These calculated values have been blurred a little, so none is exact

At the approximate HSE06 level, W on Hf's site next to interstitial O in HfZrO4 (space group Pc) (an ordered alloy) shows a (-1/-2) level's depth below the conduction band minimum of 1.87 eV.
At the approximate HSE06 level, Li on Zn's site next to Sn on In's site in InGaZnO4 (space group P2/m) (an ordered alloy) shows a (+2/+1) level's depth below the conduction band minimum of 2.77 eV.
At the approximate HSE06 level, substitutional gold complexed with substitutional selenium (Au(Si)–Se(Si)) in Si shows a (+2/+1) level's depth below the conduction band minimum of 0.96 eV.
According to approximate HSE06, aluminum on the silicon site complexed with fluorine on the oxygen site (Al(Si)–F(O)) in zircon (ZrSiO4) has a (0/-1) level's depth below the conduction band minimum of 0.57 eV.